Estimated by a model fitted to DFT

Task: estimate the surrogate HSE06 result for an extra, interstitial Be atom beside Hf on the Al site in α-Al2O3.
Answer: reaction energy gain for Hf_Al(+1) + Be_i(0) → Hf_Al–Be_i(+1) 1.31 eV

Task: estimate the estimated HSE06 result for the nearest-neighbour pair of Ti on the Hf sublattice and Ni at an interstitial site in polar orthorhombic HfO2.
Answer: binding energy (positive if they attract) (Ti_Hf(0) + Ni_i(+3) → Ti_Hf–Ni_i(+3)) 0.56 eV

Q: What does ML-HSE06 give for a Be atom at an interstitial site next to interstitial Ni in silicon?
A: The binding energy with the Fermi level at mid-gap is 0.41 eV.

Q: What does ML-predicted HSE06 give for Ti at a Ga site beside P replacing an O atom in β-Ga2O3?
A: The E_B (neutral) is 1.38 eV.